Surrogate-model predictions

theta-Al2O3, nearest-neighbour pair of one P atom in place of a host O atom and substitutional Ba on the Al site
functional: ML-estimated HSE06
binding energy (positive if they attract) (Ba_Al(-1) + P_O(-1) → Ba_Al–P_O(-2)): -0.36 eV

HfO2 (Pca21), complex of the W_Hf substitutional defect and the Mg-on-Hf substitution at nearest-neighbour separation
functional: ML-predicted HSE06
binding energy when E_F lies at the conduction band's bottom: -1.34 eV

germanium, first-neighbour pair formed by an interstitial O atom and Pt substituting for Ge
functional: ML-estimated HSE06
complex binding energy, Pt_Ge(0) + O_i(0) → Pt_Ge–O_i(0): 0.54 eV

SiO2 (P3221), interstitial H atom with charge +1, α-quartz
functional: ML-predicted r2SCAN
migration energy: 0.49 eV

c-elemental silicon, Li interstitial defect paired with a vanadium interstitial defect
functional: surrogate HSE06
binding energy of the complex (Fermi energy at the valence band edge, energy released on pairing): -0.48 eV

zincite (ZnO), Sb occupying one Zn site with an extra Zn atom between lattice sites as its nearest neighbour
functional: surrogate HSE06
fixed-charge binding energy (q = +3): -0.94 eV

TiO2, interstitial Ni atoms in the +4 charge state, anatase
functional: surrogate HSE06
diffusion barrier: 1.07 eV

zinc-blende BN, complex formed by an interstitial vanadium atom and beryllium substituting for boron
functional: ML-predicted HSE06 hybrid DFT
complex binding energy (neutral defects, positive = bound): 5.89 eV

crystalline InGaZnO4, with Ga and Zn ordered in rows, Al on Zn's site next to Si on In's site
functional: ML-predicted HSE06
neutral binding energy: -0.19 eV

bulk 2H-WS2, Ti on W's site next to interstitial H
functional: surrogate HSE06
remark: shallow levels aren't counted
thermodynamic 0/-1 level above the valence band: 0.12 eV

diamond (C), nearest-neighbour configuration of substitutional S on the C site and a single Pd atom replacing C
functional: ML-HSE06
remark: shallow levels aren't counted
location of ε(+2/+1) above the valence band edge: 0.4 eV

4H-SiC (P63mc), Ti on Si's site next to vanadium (V, which isn't a vacancy) on C's site
functional: estimated HSE06
binding energy E$_b$ ($\mathrm{Ti_{Si}}^{0}$ + $\mathrm{vanadium_{C}}^{-}$ ⇌ ($\mathrm{Ti_{Si}}$-$\mathrm{vanadium_{C}}$)$^{-}$, > 0 is attractive): 0.81 eV

hafnon (HfSiO4), complex of S at a site normally held by O and Mo substituting for Si at nearest-neighbour separation
functional: ML-estimated HSE06
remark: shallow levels aren't counted
-2/-3 transition level relative to the CBM (downward): 0.31 eV

zinc-blende GaAs, Lu on Ga moving with a neighbouring V_Ga in the -3 charge state
functional: surrogate r2SCAN
migration barrier: 2.22 eV

ZnS, interstitial Ge atom with charge 0, zinc-blende
functional: estimated r2SCAN
rate-limiting migration barrier: 0.75 eV

zinc-blende InP, Na on In's site next to Y on In's site
functional: ML-HSE06
remark: shallow levels aren't counted
energy of the -1/-2 transition above the valence band top: 0.42 eV

wurtzite BeO (P63mc), nearest-neighbour configuration of one Lu atom in place of a host Be atom and Be substituting for O
functional: estimated HSE06
remark: shallow levels aren't counted
distance of the -1/-2 level below the conduction band: 2.42 eV

wurtzite AlN (P63mc), one Fe atom in place of a host Al atom adjacent to As on the N sublattice
functional: estimated HSE06
remark: shallow levels aren't counted
transition level above valence band (+3/+2): 0.41 eV

wurtzite GaN (P63mc), nearest-neighbour configuration of one F atom in an interstitial position and one Na atom in place of a host Ga atom
functional: ML-estimated HSE06
remark: shallow levels aren't counted
0/-1 charge-state transition energy above the VBM: 0.86 eV

2H-WSe2 (P63/mmc), first-neighbour pair formed by Mo substituting for W and an extra F atom between lattice sites
functional: estimated HSE06
binding energy at E_F = the conduction band's bottom: -0.08 eV

m-ZrO2, complex of a N atom occupying an O site and P in place of one O atom
functional: estimated HSE06
reaction energy gain for N_O(-1) + P_O(-1) → N_O–P_O(-2): -0.12 eV

rhombohedral LaAlO3, Ge on La's site next to Sr on La's site
functional: estimated HSE06
stabilization energy of the pair in Ge_La(-3) + Sr_La(-1) → Ge_La–Sr_La(-4): -0.32 eV

cubic Y2O3 (Ia-3), complex of B occupying one Y site and Ca occupying one Y site at nearest-neighbour separation
functional: estimated HSE06
remark: shallow levels aren't counted
location of ε(-1/-2) above the valence band edge: 5.37 eV

GaP (F-43m), N migration by the interstitial mechanism, zinc-blende, charge 0
functional: ML-predicted r2SCAN
migration barrier: 1.37 eV